Predictions of a model fitted to DFT for possibly hypothetical materials

Task: estimate the ML-r²SCAN+U and PBEsol+U result for Co6HgB2O14 in P-1.
Answer: ion-clamped dielectric constant 10.6

Q: What does ML-r²SCAN+U give for K4Mn2CuNi6F22 in P-1?
A: The electron band mass is 13.7 m₀.